Calculated results with some random noise added

According to approximate HSE06, one N atom in place of a host O atom and the O vacancy on neighbouring sites in α-Al2O3 (remark: at or just beyond a band edge in HSE06) has a transition level above valence band (-1/-3) of 8.06 eV.

At the approximate HSE06 level, the nearest-neighbour configuration of one N atom in place of a host C atom and the V_Si defect in 4H-SiC (remark: N_C–v_Si can rearrange into a lower defect) shows a -1/-2 level relative to the VBM of 3.23 eV.

According to approximate HSE06, a nearest-neighbor pair of Sn on the Hf site and N at an O site in monoclinic HfO2 has a binding energy with pair and constituents neutral of 0.68 eV.

According to approximate HSE06, the Ga-on-Zr substitution immediately neighbouring substitutional Ge on the Zr site in monoclinic ZrO2 (P21/c) (remark: the host may rearrange around Ga_Zr–Ge_Zr(+1)) has a binding energy (positive if they attract) (Ga_Zr(0) + Ge_Zr(+1) → Ga_Zr–Ge_Zr(+1)) of 0.43 eV.

At the approximate HSE06 level, O on N's site next to a vacancy of Ga in hexagonal GaN shows a binding energy (positive if they attract) (O_N(+1) + v_Ga(-2) → O_N–v_Ga(-1)) of 2.21 eV.

According to approximate HSE06, a complex of a Li atom occupying a Ga site and a Sn_Ga substitution in β-Ga2O3 has a binding energy (positive if they attract) (Li_Ga(-1) + Sn_Ga(+1) → Li_Ga–Sn_Ga(0)) of 0.58 eV.